# Approximate values from a learned model for possibly hypothetical materials

crystal; space group; method; K_0 [GPa]
ZrSc2N3; C2/c; ML-r²SCAN; 228